A fitted model's guesses for possibly hypothetical materials:

ML-r²SCAN+rVV10 run on AuSnSb2 in No. 65 finished: estimated band gap = 0.00 eV
ML-r2SCAN run on LaPt4Se3 in No. 123 finished: estimated band gap = 0.00 eV